Approximate values from a learned model for real and hypothetical materials (not first-principles results).

ML-r2SCAN+rVV10 run on melt-quenched amorphous 67.5HfO2-20.5Lu2O3-12ZrO2 (mol%) (remark: a learned potential made the glass) finished: formation energy per atom (E_form) = -3.76 eV atom⁻¹
ML-r2SCAN+rVV10 run on melt-quenched amorphous Sb34Te29Se37 (remark: a learned potential made the glass) finished: formation energy per atom (E_form) = -0.09 eV atom⁻¹
ML-r2SCAN+rVV10 run on melt-quenched amorphous Ge56Te34Se10 (remark: a learned potential made the glass) finished: formation energy per atom (E_form) = 0.06 eV atom⁻¹
ML-r2SCAN+rVV10 run on amorphous Ge38Se43S19 (remark: a learned potential made the glass) finished: formation energy per atom (E_form) = -0.21 eV atom⁻¹
ML-DFT (r2SCAN) run on a-Fe80Si12B8 (remark: a learned potential made the glass) finished: formation energy per atom (E_form) = 0.00 eV atom⁻¹
ML-DFT (r2SCAN) run on melt-quenched amorphous Ni33Co22Si11B34 (remark: a learned potential made the glass) finished: formation energy per atom (E_form) = -0.16 eV atom⁻¹
ML-r2SCAN+rVV10 run on amorphous W34La33Si33 oxide (remark: a learned potential made the glass) finished: formation energy per atom (E_form) = -2.95 eV atom⁻¹
ML-r2SCAN+rVV10 run on melt-quenched amorphous 68.4ZrO2-28SiO2-3.6Y2O3 (mol%) (remark: a learned potential made the glass) finished: formation energy per atom (E_form) = -3.48 eV atom⁻¹
ML-r2SCAN+rVV10 run on melt-quenched amorphous 53.3SiO2-11.1B2O3-20ZrO2-15.6HfO2 (mol%) (remark: a learned potential made the glass) finished: formation energy per atom (E_form) = -3.09 eV atom⁻¹
ML-r2SCAN+rVV10 run on amorphous Lu41Mg30Al20Hf9 oxide (remark: a learned potential made the glass) finished: formation energy per atom (E_form) = -3.42 eV atom⁻¹
ML-r2SCAN+rVV10 run on amorphous Si72P24Ge4 oxide (remark: a learned potential made the glass) finished: formation energy per atom (E_form) = -2.73 eV atom⁻¹
ML-r2SCAN+rVV10 run on melt-quenched amorphous 28.9Ta2O5-51.9SiO2-19.3Y2O3 (mol%) (remark: a learned potential made the glass) finished: formation energy per atom (E_form) = -3.22 eV atom⁻¹
ML-r2SCAN+rVV10 run on melt-quenched amorphous In0.87Sc0.13O0.516N0.656 (remark: a learned potential made the glass) finished: formation energy per atom (E_form) = -1.07 eV atom⁻¹
ML-r2SCAN+rVV10 run on a-La83Al17 (2.586 g/cc) (remark: a learned potential made the glass) finished: formation energy per atom (E_form) = 0.04 eV atom⁻¹
ML-r2SCAN+rVV10 run on melt-quenched amorphous Ge37Te40Se23 (remark: a learned potential made the glass) finished: formation energy per atom (E_form) = -0.02 eV atom⁻¹
ML-DFT (r2SCAN) run on a-W82Al13Nb5 (remark: a learned potential made the glass) finished: formation energy per atom (E_form) = 0.33 eV atom⁻¹
ML-DFT (r2SCAN) run on amorphous Fe57Co37Y6 (remark: a learned potential made the glass) finished: formation energy per atom (E_form) = 0.05 eV atom⁻¹
ML-DFT (r2SCAN) run on a-W80B20 (remark: a learned potential made the glass) finished: formation energy per atom (E_form) = 0.21 eV atom⁻¹
ML-r2SCAN+rVV10 run on amorphous Sb31Te47S22 (remark: a learned potential made the glass) finished: formation energy per atom (E_form) = -0.05 eV atom⁻¹
ML-r2SCAN+rVV10 run on melt-quenched amorphous Si0.89B0.06Al0.05O0.547N0.932 (remark: a learned potential made the glass) finished: formation energy per atom (E_form) = -1.66 eV atom⁻¹
ML-r2SCAN+rVV10 run on melt-quenched amorphous 50.4Al2O3-25.6SiO2-24.1TiO2 (mol%) (remark: a learned potential made the glass) finished: formation energy per atom (E_form) = -3.18 eV atom⁻¹
ML-r2SCAN+rVV10 run on melt-quenched amorphous 51Ta2O5-25Nb2O5-24Al2O3 (mol%) (remark: a learned potential made the glass) finished: formation energy per atom (E_form) = -3.01 eV atom⁻¹
ML-DFT (r2SCAN) run on amorphous P66Ti26Y8 (remark: a learned potential made the glass) finished: formation energy per atom (E_form) = -0.80 eV atom⁻¹
ML-r2SCAN+rVV10 run on amorphous Mg33Sn33In21Ga13 oxide (remark: a learned potential made the glass) finished: formation energy per atom (E_form) = -2.11 eV atom⁻¹
ML-r2SCAN+rVV10 run on melt-quenched amorphous 58.6TiO2-14.9Bi2O3-26.4TeO2 (mol%) (remark: a learned potential made the glass) finished: formation energy per atom (E_form) = -2.34 eV atom⁻¹
ML-r2SCAN+rVV10 run on amorphous Al53Ta30Hf17 oxide (remark: a learned potential made the glass) finished: formation energy per atom (E_form) = -3.23 eV atom⁻¹
ML-r2SCAN+rVV10 run on melt-quenched amorphous Ge24Sb15Te20Se41 (remark: a learned potential made the glass) finished: formation energy per atom (E_form) = -0.10 eV atom⁻¹
ML-r2SCAN+rVV10 run on melt-quenched amorphous Si0.85Ta0.15O0.461N1.076 (remark: a learned potential made the glass) finished: formation energy per atom (E_form) = -1.59 eV atom⁻¹
ML-DFT (r2SCAN) run on amorphous P80N20 (remark: a learned potential made the glass) finished: formation energy per atom (E_form) = -0.12 eV atom⁻¹
ML-r2SCAN+rVV10 run on amorphous Ta43Fe27Si19Ti11 oxide (remark: a learned potential made the glass) finished: formation energy per atom (E_form) = -2.87 eV atom⁻¹
ML-r2SCAN+rVV10 run on amorphous Te55H45 at 1.372 g/cm³ (remark: a learned potential made the glass) finished: formation energy per atom (E_form) = 0.10 eV atom⁻¹
ML-DFT (r2SCAN) run on a-Co62Zr9B29 (remark: a learned potential made the glass) finished: formation energy per atom (E_form) = -0.11 eV atom⁻¹